Estimates from a network trained on simulations (not calculations)

Compound	Space group	Method	Volume [Å³/atom]
Ni5CuZn6	Cmmm	ML-r2SCAN	11.7